ordered RhZn0.25Mg0.75 (space group P4/mmm) was studied in ML-r2SCAN meta-GGA, where its bulk modulus K equals 148 GPa.